Calculated results with some random noise added

formula & symmetry & case & method & remark & result \\
\hline
monoclinic HfO2 & P21/c & vacancy of Hf next to interstitial H & approximate HSE & the host may rearrange around v_Hf–H_i(0); the host may rearrange around v_Hf(-1) & binding energy E_b (isolated defects minus complex) for v_{Hf}[1-] + H_{i}[1+] ⇌ (v_{Hf}-H_{i})[0] 1.77 eV \\
wurtzite GaN & P63mc & v_{N}-Cd_{Ga} associate & approximate HSE & - & binding energy E_b (isolated defects minus complex) for Cd_{Ga}[1-] + v_{N}[1+] ⇌ (Cd_{Ga}-v_{N})[0] 1.97 eV \\